At the ML-r2SCAN+U+rVV10 shifted to the HSE06 gap level, Rb3K3CaCl8 in R-3m shows a birefringence at 589 nm of 0.0030.
At the ML-r2SCAN shifted to the HSE06 gap level, CaZr2PuO8 in Cmmm shows a birefringence at 589 nm of 0.29.
At the ML-r2SCAN shifted to the HSE06 gap level, AcGeS in P2_1 shows a birefringence at 589 nm of 0.60.
At the ML-r2SCAN+rVV10 shifted to the HSE06 gap level, Tl2ReOCl5 in I4mm shows a birefringence at 589 nm of 0.237.